# Approximate values from a learned model for possibly hypothetical materials (not calculations)

2L-Bi₂TeSe₂ was studied in ML-r2SCAN+rVV10 (remark: this method failed a lab check), where its work of separation equals 0.29 J/m². bilayer FeSeS3 was studied in ML-r2SCAN+rVV10 (remark: this method failed a lab check), where its work of separation equals 0.31 J/m². Within ML-r2SCAN+rVV10, bilayer AgCSO3F3 (remark: this method failed a lab check) is found to have a work of separation of 0.15 J/m². 2L-Ca(OH)₂ was studied in ML-r2SCAN+rVV10 (remark: this method failed a lab check), where its work of separation equals 0.46 J/m². Within ML-r2SCAN+rVV10, bilayer MoLi2Se4 (remark: this method failed a lab check) is found to have a work of separation of 0.23 J/m². 2L-Nb₃WSe₈ was studied in ML-r2SCAN+rVV10 (remark: this method failed a lab check), where its work of separation equals 0.37 J/m². Within ML-r2SCAN+rVV10, 2L-NiC₄N₂H₈O₄ (remark: this method failed a lab check) is found to have a work of separation of 0.55 J/m². bilayer VSi3 was studied in ML-r2SCAN+rVV10 (remark: this method failed a lab check), where its work of separation equals 0.42 J/m². Within ML-r2SCAN+rVV10, 2L-TcOSe (remark: this method failed a lab check) is found to have a work of separation of 0.33 J/m². 2L-FeCl₃ was studied in ML-r2SCAN+rVV10 (remark: this method failed a lab check), where its work of separation equals 0.19 J/m². Within ML-r2SCAN+rVV10, 2L-TaFeTe₄ (remark: this method failed a lab check) is found to have a work of separation of 0.36 J/m². Within ML-r2SCAN+rVV10, 2L-VPS₃ (remark: this method failed a lab check) is found to have a work of separation of 0.26 J/m². 2L-Ta₂MoS₆ was studied in ML-r2SCAN+rVV10 (remark: this method failed a lab check), where its work of separation equals 0.37 J/m². bilayer TaI2Se3 was studied in ML-r2SCAN+rVV10 (remark: this method failed a lab check), where its work of separation equals 0.25 J/m². 2L-Ni₂Pd₃Te₅ was studied in ML-r2SCAN+rVV10 (remark: this method failed a lab check), where its work of separation equals 0.64 J/m². bilayer SnTeS was studied in ML-r2SCAN+rVV10 (remark: this method failed a lab check), where its work of separation equals 0.27 J/m².